Predictions of a model fitted to DFT for real and hypothetical materials

ML-BEEF-vdW, on RPBE's structures run on FeCoB2 [Pmn21], (210) surface plane finished: adsorption energy of H by BEEF-vdW = -0.22 eV
ML-RPBE run on Ti4SiB7 [Cmcm], (001) surface finished: adsorption energy of H by RPBE = -0.72 eV
an ML model of the study of adsorption in HSE06+D4 (starting from r2SCAN's structures) run on Ba3Sc2P4 [C2/c], (31-1) surface plane finished: adsorption energy of S by HSE06+D4 = -1.70 eV
an ML model of the study of adsorption in HSE06 (starting from r2SCAN's structures) run on Ta2Sb2Ru [I4/mmm], (110) surface finished: adsorption energy of H by HSE06 = -0.63 eV